All results below come from a machine-learned surrogate that estimates what the named method would give; none is a calculation or measurement. Some random noise has been added.

Note on one As atom in place of a host S atom and an adsorbed Zr atom in adjacent positions in the monolayer WS2 lattice: binding energy (drop in energy from two distant neutral defects to one neutral pair) with surrogate HSE06 is 2.5 eV.
System: CeO2 with C on the O sublattice sitting right next to C at a site normally held by Ce; functional: surrogate HSE06; complex binding energy (sum of the two neutral formation energies minus that of the neutral pair): 4.0 eV.
This section concerns the Pt_i defect and the Ti_i defect side by side in zinc-blende ZnS (remark: all defects neutral), whose pairwise binding energy in surrogate HSE06 is 2.17 eV.
For a system consisting of one Cu atom in an interstitial position adjacent to the Ge-on-Ga substitution in Ga2O3 (C2/m), the surrogate HSE06 neutral complex binding energy is about -0.3 eV.
If you need the pair binding energy (neutral charge states, negative if unbound) for Hf occupying one Be site in the first coordination shell of the Ag_i defect in BeO, surrogate HSE06 gives 0.11 eV.
Note that the surrogate HSE06 defect binding energy (pair and separate parts all uncharged, positive means bound) for Mo at an interstitial site trapped at the V_Be defect in BeO (P63mc) is 12.7 eV.
The surrogate HSE06 neutral complex binding energy for the nearest-neighbour pair of one Cu atom in place of a host Si atom and the Bi_Si substitutional defect in SiC (P63mc) is about 2.79 eV.
